# Approximate values from a learned model (not simulated directly)

When IrCu3Mg6Y3La27 (Cmm2) is calculated with ML-r2SCAN, the interband contribution to ε2 at 1 eV is 47.7.
We ran ML-r2SCAN on Ca2ZnAl6 (C2/m) and found that its interband contribution to ε2 at 1 eV is 48.4.
When Y3PdAg2In3 (P-62m) is calculated with ML-r2SCAN, the interband contribution to ε2 at 1 eV is 26.8.
We ran ML-r2SCAN on Ga2Zn6Al4Zr3 (Cmmm) and found that its interband contribution to ε2 at 1 eV is 34.9.
When Ni2Zn5 (P4/mbm) is calculated with ML-r2SCAN, the interband contribution to ε2 at 1 eV is 18.0.
We ran ML-r2SCAN on Sc12InSi3Sn2 (P1) and found that its interband contribution to ε2 at 1 eV is 28.5.
When Ga5AgCu (P4/mmm) is calculated with ML-r2SCAN, the interband contribution to ε2 at 1 eV is 55.5.
When Ag6La2Sr (P6/mmm) is calculated with ML-r2SCAN, the interband contribution to ε2 at 1 eV is 32.9.
When Sc6OTe5 (C2/m) is calculated with ML-r2SCAN, the interband contribution to ε2 at 1 eV is 18.5.
When ZnPd9V2 (P4/mmm) is calculated with ML-r2SCAN, the interband contribution to ε2 at 1 eV is 50.3.
We ran ML-r2SCAN on Cu3Hf5O (P63/mcm) and found that its interband contribution to ε2 at 1 eV is 34.2.
When AgYCa2 (P4mm) is calculated with ML-r2SCAN, the interband contribution to ε2 at 1 eV is 32.2.